Q: What does ML-r²SCAN+rVV10 give for ZrS2 (0001)/KZnF3 (110) (remark: this method failed a lab check)?
A: The W_sep is 0.26 J m-2.